Task: estimate the ML-DFT (r2SCAN) result for a Sr4ReMo3O12(110) slab (No. 123).
Answer: work function 3.56 eV

Task: estimate the ML-r²SCAN+rVV10 with HSE06 band edges result for a film of Mg(0001) on ZrSiO4(101).
Answer: n-type SBH 1.73 eV

Task: estimate the ML-r²SCAN+rVV10 result for I-42d AgAlSe2(110) on R-3m RbYS2(10-11) (remark: this method failed a lab check).
Answer: work of separation W_sep 0.53 J/m^2

Task: estimate the ML-r²SCAN+rVV10 result for a HfV4O(10-1) slab (No. 15).
Answer: work function 3.73 eV

Task: estimate the ML-DFT (r2SCAN) result for a dilute Bi solute in Al (Fm-3m).
Answer: enthalpy of solution from the pure element 1.92 eV

Task: estimate the ML-r²SCAN, quasi-harmonic to first order result for Fe3Ga2 (No. 123).
Answer: αV/3 at 300 K (r2SCAN) 14.5 ppm/K

Task: estimate the ML-r²SCAN+rVV10 result for amorphous Si–Ca–O–N (26.5 at.% Si, 13.7 at.% Ca, 46.1 at.% O and 13.8 at.% N) (remark: a learned potential made the glass).
Answer: formation energy E_f -2.68 eV/atom

Task: estimate the ML-DFT-PBEsol result for V4C2AsS (P-6m2).
Answer: K0 224 GPa

Task: estimate the ML-r²SCAN+U result for ordered Ba0.75Sr0.25ZnSi2Te6 (No. 1) (remark: without LO-TO splitting).
Answer: highest-frequency Γ mode without LO–TO splitting 414 cm-1

Task: estimate the ML-r²SCAN+rVV10 result for amorphous Al–In–O (23.6 at.% Al, 16.4 at.% In and 60 at.% O) (remark: a learned potential made the glass).
Answer: volumetric mass density 4.83 g/cc

Task: estimate the ML-DFT (r2SCAN) result for amorphous Al80Ta13S7 oxide (remark: a learned potential made the glass).
Answer: energy of formation -3.05 eV/atom

Task: estimate the ML-r²SCAN+rVV10 result for CuMnAs2S6 (No. 5) (remark: without LO-TO splitting).
Answer: highest-frequency Γ mode without LO–TO splitting 384 cm-1